Properties predicted by machine learning for real and hypothetical materials (not calculations):

ML-r2SCAN run on LaAl8PSeO12 [Cmcm] finished: mean electron effective mass = 1.1 electron masses